These calculated values have been blurred a little, so none is exact

Task: estimate the approximate HSE06 result for a substitutional N impurity neighboring a substitutional N impurity (N_C–N_C) in cubic diamond (carbon).
Answer: Eb ((N_C-N_C)^+ formed from N_C^0 + N_C^+, positive means attraction) 1.43 eV

Q: What does approximate HSE06 give for Be on Si's site next to Sc on Si's site in 4H-SiC (space group P63mc) (remark: Be_Si–Sc_Si(+1) can rearrange into a lower defect; Be_Si–Sc_Si can rearrange into a lower defect)?
A: The trap level Et − Ev (+/0) is 0.18 eV.

Task: estimate the approximate r2SCAN result for Be migration by the interstitial mechanism in ZnTe (space group F-43m) (zinc-blende, charge +2).
Answer: 3D migration barrier 0.55 eV

Task: estimate the approximate HSE06 result for Ge on Si's site next to interstitial F in alpha-quartz SiO2 (space group P3221) (remark: Ge_Si–F_i can rearrange into a lower defect).
Answer: trap depth Ec − Et (0/−) 6.23 eV

Task: estimate the approximate HSE06 result for a native O interstitial neighboring an interstitial H atom (O_i–H_i) in m-hafnia.
Answer: trap level Et − Ev (−/3−) 4.33 eV

Task: estimate the approximate HSE06 result for C on Ge's site next to Ga on Ge's site in diamond-cubic Ge (space group Fd-3m).
Answer: Eb ((C_Ge-Ga_Ge)^- formed from C_Ge^0 + Ga_Ge^-, positive means attraction) 0.16 eV

Task: estimate the approximate HSE06 result for a vacancy on the Se sublattice neighboring Se-site Cl (V_Se–Cl_Se) in zinc-blende ZnSe (remark: the host may rearrange around Cl_Se–v_Se(0)).
Answer: Eb (neutral pair from neutral constituents, positive means attraction) 0.86 eV

Q: What does approximate r2SCAN give for Sn_i diffusion in hexagonal boron nitride (+2 charge state)?
A: The migration energy in the (0 0 1) plane is 0.42 eV.

Task: estimate the approximate HSE06 result for Sc-site Zr neighboring Sc-site Si (Zr_Sc–Si_Sc) in cubic scandia.
Answer: Eb ((Si_Sc-Zr_Sc)^- formed from Si_Sc^- + Zr_Sc^0, positive means attraction) 0.01 eV

Task: estimate the approximate HSE06 result for a vacancy on the As sublattice neighboring Ga-site In (V_As–In_Ga) in zinc-blende gallium arsenide (space group F-43m) (remark: v_As can rearrange into a lower defect).
Answer: Eb (Fermi level at the valence band maximum, positive means attraction) 0.19 eV

Task: estimate the approximate HSE06 result for Cu migration by the interstitial mechanism in SiGe (space group F-43m) (ordered zinc-blende, charge +1) (remark: The lowest form's or the saddle's largest moves, in the smaller cell and then in HSE06, add up to over 0.8 Å, so HSE06's value is less sure).
Answer: 3D migration barrier 0.09 eV

Q: What does approximate r2SCAN give for Mo migration by the interstitial mechanism in SnO (space group P4/nmm) (tetragonal, charge +2, unpaired electrons: 2) (remark: The search reached its limit of time before it had tried every likely hop, so a lower path is likelier than usual)?
A: The migration energy in the (0 0 1) plane is 1.53 eV.

Q: What does approximate HSE06 give for Al-site Ga neighboring O-site F (Ga_Al–F_O) in theta-aluminum oxide?
A: The trap depth Ec − Et (+/−) is 0.6 eV.

Q: What does approximate HSE06 give for a vacancy on the W sublattice neighboring Se-site Cl (V_W–Cl_Se) in 2H-tungsten diselenide?
A: The trap level Et − Ev (0/−) is 1.06 eV.

Task: estimate the approximate HSE06 result for Ga-site Zn neighboring Ga-site Sc (Zn_Ga–Sc_Ga) in hexagonal gallium nitride.
Answer: Eb (Fermi level at the conduction band minimum, positive means attraction) -0.45 eV

Task: estimate the approximate HSE06 result for Ge on Zr's site next to Nb on Zr's site in monoclinic ZrO2 (space group P21/c).
Answer: Eb ((Ge_Zr-Nb_Zr)^2- formed from Ge_Zr^2- + Nb_Zr^0, positive means attraction) -0.41 eV

Task: estimate the approximate HSE06 result for Al-site Zn neighboring Al-site Ge (Zn_Al–Ge_Al) in wurtzite aluminum nitride.
Answer: trap level Et − Ev (0/2−) 5.73 eV

Task: estimate the approximate HSE06 result for B on Si's site next to F on O's site in Si2N2O (space group Cmc21) (remark: the host may rearrange around F_O(0)).
Answer: Eb (neutral pair from neutral constituents, positive means attraction) 6.3 eV

Q: What does approximate HSE06 give for Cr_i diffusion in rutile tin dioxide (+3 charge state, unpaired electrons: 3) (remark: By the program's test, r2SCAN's top is a crossing of two electronic states, and not a smooth saddle)?
A: The migration barrier height along [0 0 1] is 1.62 eV.

Task: estimate the approximate HSE06 result for a vacancy on the O sublattice neighboring Ga-site Si (V_O–Si_Ga) in IGZO (space group P2/m) (ordered alloy structure).
Answer: Eb (Fermi level at the conduction band minimum, positive means attraction) 0.41 eV

Q: What does approximate HSE06 give for Al on Ga's site next to C on O's site in beta-Ga2O3 (space group C2/m) (remark: Al_Ga–C_O(+4) has rearranged away from the named sites; Al_Ga–C_O(+2) has rearranged away from the named sites; the host may rearrange around Al_Ga–C_O(+2))?
A: The trap level Et − Ev (4+/2+) is 2.47 eV.

Task: estimate the approximate r2SCAN result for Au_i diffusion in cuprite copper(I) oxide (+1 charge state) (remark: The lowest form's or the saddle's largest moves, in the smaller cell and then in HSE06, add up to over 0.8 Å, so HSE06's value is less sure).
Answer: 3D migration barrier 0.36 eV

Task: estimate the approximate HSE06 result for Nb on Ti's site next to interstitial H in anatase TiO2 (space group I41/amd).
Answer: Eb (Fermi level in the middle of the gap, positive means attraction) -0.62 eV

Q: What does approximate r2SCAN give for migration of the Ga_Ti–V_Ti pair in rock-salt titanium nitride (remark: The lowest form has the vacancy as far from the guest as the definition allows, so they may repel, and be kept together only by the definition)?
A: The 3D migration barrier is 4.66 eV.